Estimates for ideal, clean interfaces

formula, functional, remark, result
film of tetragonal TaP(103) on cubic Sc4C3(110), ML-r2SCAN+rVV10, this method failed a lab check: work of separation, work of interfacial separation 2.3 J/m²
film of tetragonal AlGaAs2(100) [zincblende (110)] on cubic Li3NbO4(110), ML-r2SCAN+rVV10, -, work of interfacial separation 0.8 J/m²
film of orthorhombic CuSe2(010) on hexagonal Re(0001), ML-r2SCAN+rVV10, -, work of interfacial separation 2.4 J/m²
film of cubic TiRu(100) on orthorhombic ScAlN2(010) [wurtzite (10-10)], ML-r2SCAN+rVV10, this method failed a lab check: work of separation, work of interfacial separation 2.5 J/m²
film of cubic RuSe2(100) on cubic Li2S(110), ML-r2SCAN+rVV10, -, work of interfacial separation 0.6 J/m²
film of rhombohedral SrSn2As2(0001) on trigonal SrZn2P2(0001), ML-r2SCAN+rVV10, this method failed a lab check: work of separation, work of interfacial separation 0.8 J/m²
C49-structured TiSi2(001) covered by Be(0001), ML-r2SCAN+rVV10, "this method has passed no lab check, and failed one on pairs that react", work of separation (WoS) 2.4 J/m²
film of cubic Pt(100) on tetragonal MnPd(101), ML-r2SCAN+rVV10, -, work of interfacial separation 4.4 J/m²
P63/mmc Zr3Al3C5(0001) on Pm-3m BaMoO3(100), ML-r2SCAN+rVV10, -, work of interfacial separation 2.7 J/m²
YTaO4(−111) covered by Pd(001), ML-r2SCAN+rVV10, this method failed a lab check: a work of adhesion's change between two substrates, work of separation (WoS) 1.1 J/m²
film of rhombohedral RbDyO2(10-14) on rhombohedral CdCl2(0001), ML-r2SCAN+rVV10, -, work of interfacial separation 0.4 J/m²
Pm-3m TiRu(100) on I4/mmm PbF4(001), ML-r2SCAN+rVV10, this method failed a lab check: work of separation, work of interfacial separation 8 J/m²
film of W(110) (Im-3m) on cubic YZn(100), ML-r2SCAN+rVV10, -, work of interfacial separation 3.8 J/m²
film of orthorhombic CaAg(001) on hexagonal Co(0001), ML-r2SCAN+rVV10, -, work of interfacial separation 2.4 J/m²
Fm-3m Th(100) on I-42d AgInSe2(103), ML-r2SCAN+rVV10, this method failed a lab check: work of separation, work of interfacial separation 2.4 J/m²
film of cubic RhSi(100) on tetragonal SnO2(100), ML-r2SCAN+rVV10, this method failed a lab check: work of separation, work of interfacial separation 1.7 J/m²
Fm-3m LiF(100) on F-43m CuI(100), ML-r2SCAN+rVV10, -, work of interfacial separation 0.2 J/m²
film of tetragonal Ba2Nb5O9(001) on cubic ZrOS(110), ML-r2SCAN+rVV10, this method failed a lab check: work of separation, work of interfacial separation 1.2 J/m²
film of trigonal La2O3(01-11) on cubic RbBr(110), ML-r2SCAN+rVV10, -, work of interfacial separation 0.5 J/m²
film of tetragonal MnGa(001) on tetragonal CuInS2(103), ML-r2SCAN+rVV10, this method failed a lab check: work of separation, work of interfacial separation 2.4 J/m²
film of hexagonal BaAgSb(10-10) on cubic CdTe(110), ML-r2SCAN+rVV10, -, work of interfacial separation 0.7 J/m²
film of cubic Ti3InN(100) on orthorhombic Ba3P4(100), ML-r2SCAN+rVV10, this method failed a lab check: work of separation, work of interfacial separation 2.6 J/m²
film of orthorhombic Mo2C(101) on trigonal Zr5Te6(10-10), ML-r2SCAN+rVV10, -, work of interfacial separation 2.7 J/m²
film of cubic HoTl(110) on tetragonal CaWO4(001), ML-r2SCAN+rVV10, this method failed a lab check: work of separation, work of interfacial separation 1.3 J/m²
Fm-3m Rh(110) on P-1 In4Sn3O12(100), ML-r2SCAN+rVV10, this method failed a lab check: work of separation, work of interfacial separation 2 J/m²
film of hexagonal AuSn(0001) on hexagonal AlB2(10-11), ML-r2SCAN+rVV10, -, work of interfacial separation 2 J/m²
film of tetragonal In(101) on hexagonal TaGe2(10-10), ML-r2SCAN+rVV10, -, work of interfacial separation 1.9 J/m²
film of tetragonal ThCl4(100) on trigonal Ge2Sb2Te5(0001), ML-r2SCAN+rVV10, -, work of interfacial separation 0.2 J/m²
film of cubic Ti2C(110) on cubic Fe(100), ML-r2SCAN+rVV10, -, work of interfacial separation 3.9 J/m²
film of orthorhombic FeP2(101) on cubic YNiSb(100), ML-r2SCAN+rVV10, -, work of interfacial separation 2.4 J/m²
Fm-3m ZrN(100) on P-3m1 Ta2C(10-10), ML-r2SCAN+rVV10, -, work of interfacial separation 3.7 J/m²
film of hexagonal Ti2GaC(0001) on trigonal SrMg2Sb2(0001), ML-r2SCAN+rVV10, this method failed a lab check: work of separation, work of interfacial separation 2.3 J/m²